Machine-learning estimates, not calculations

Crystal & Symmetry & System & Functional & Remark & Result \\
\hline
monoclinic hafnium dioxide & P2$_1$/c & arsenic-for-oxygen substitution adjacent to a native oxygen interstitial & estimated HSE & shallow levels aren't counted & transition level above valence band (+3/+1) 2.46 eV \\
AlN (aluminium nitride) & - & tantalum-for-aluminum substitution adjacent to interstitial cobalt & ML-estimated HSE & shallow levels aren't counted & transition level above valence band (+4/+3) 0.87 eV \\
GaN (gallium(III) nitride) & - & tungsten-for-gallium substitution adjacent to interstitial chlorine & ML-estimated HSE & shallow levels aren't counted & transition level above valence band (+1/0) 2.41 eV \\
alpha-aluminium oxide & - & gallium-for-aluminum substitution adjacent to a scandium-for-aluminum substitution & ML-HSE & shallow levels aren't counted & transition level above valence band (+1/0) 0.28 eV \\
α-quartz SiO2 & P3221 & Ba on Si's site next to interstitial Cu & ML-estimated HSE & shallow levels aren't counted & transition level above valence band (+2/+1) 0.56 eV \\
bixbyite indium sesquioxide & - & interstitial fluorine adjacent to interstitial nitrogen & ML-predicted HSE & shallow levels aren't counted & transition level above valence band (0/-1) 2.5 eV \\
4H-SiC & P63mc & Mn on Si's site next to interstitial O & ML-estimated HSE & shallow levels aren't counted & transition level above valence band (-1/-3) 3 eV \\
GaAs (gallium(III) arsenide) & - & fluorine-for-arsenic substitution adjacent to a titanium-for-gallium substitution & ML-estimated HSE & shallow levels aren't counted & transition level above valence band (+2/+1) 0.46 eV \\